Machine-learned estimates follow: all values approximate what the named method would give, and none is a calculation or measurement. Some random noise has been added.

Next is the Ag(111)/Hf-ended HfB2(0001) (aluminium diboride structure) boundary decorated with B at 0.56 monolayer coverage (remark: not checked against measurements), where ML-predicted r2SCAN puts the relaxed interfacial work of separation at 2.6 J/m².
The short answer is that the ML-predicted r2SCAN+rVV10 relaxed separation work for a layer of V(110) on a substrate of LaInO3(100) (orthorhombic perovskite structure) with 8.5 atoms of B per square nanometre sandwiched between them (remark: this method failed a lab check: a work of adhesion's change between two substrates) is 2.6 J/m2.
Here the work of separation for the Tl(0001)-on-MgB2(10-11) (aluminium diboride structure) interface carrying 3.7 atoms/nm² of P (remark: not checked against measurements) is given by ML-predicted r2SCAN as 0.7 J/m2.
For a system consisting of an overlayer of Al3Sc(111) on Ta2C(0001) (anti-CdI2 structure) with S at a coverage of 1/4 ML at the buried interface (remark: not checked against measurements), the ML-predicted r2SCAN interfacial work of separation (both surfaces relaxed, impurity retained by the one that binds it more strongly) is 1.70 J/m2.
What does ML-predicted r2SCAN+rVV10 give for the relaxed work of separation of Al3Sc(111) on Zr-ended aluminium diboride-type ZrB2(0001) with B at a coverage of 0.88 ML between them (remark: this method has passed no lab check, and failed one on pairs that react)? 3.54 J/m².
What does ML-predicted r2SCAN give for the impurity-modified work of separation of the CoAl(110)/C54-type TiSi2(111) interface after the addition of F at an areal density of 5.6 nm^-2 (remark: not checked against measurements)? 1.58 J/m2.
For the Ta(110)/rock salt-type ZrN(001) junction incorporating Cr at an areal density of 6.7 nm^-2 (remark: not checked against measurements), we find the ML-predicted r2SCAN relaxed adhesion energy (work per area to split the interface, minimized over which surface keeps the impurity) to be 3.54 J/m².
The ML-predicted r2SCAN+rVV10 number for the work of separation after relaxation of Sn(100) bonded to AlF3(01-12) (rhombohedral trifluoride structure) with 13.5 atoms/nm² of P in between (remark: this method failed a lab check: a work of adhesion's change between two substrates) is 0.37 J/m².
